Calculated results with some random noise added

formula & space group & system & functional & remark & result \\
\hline
alpha-Al$_2$O$_3$ & R$\bar{3}$c, No. 167 & Si-Mg pair (SiAl–MgAl) & approximate DFT-HSE06 & - & (1+/0) CTL above the VBM 0.43 eV \\
wurtzite OZn & P6$_3$mc, No. 186 & Sn-on-Zn substitution (SnZn) & approximate DFT-HSE06 & - & (2+/1+) CTL above the VBM 2.31 eV \\
wurtzite GaN & P6$_3$mc, No. 186 & Fe-F pair (FeGa–FN) & approximate DFT-HSE06 & - & (2+/1+) CTL above the VBM 0.78 eV \\
cubic Sc2O3 & Ia-3 & Al on Sc's site next to Mg on Sc's site & approximate DFT-HSE06 & the host may rearrange around Al_Sc–Mg_Sc(+1); the host may rearrange around Al_Sc–Mg_Sc(+2) & (2+/1+) CTL above the VBM 0.52 eV \\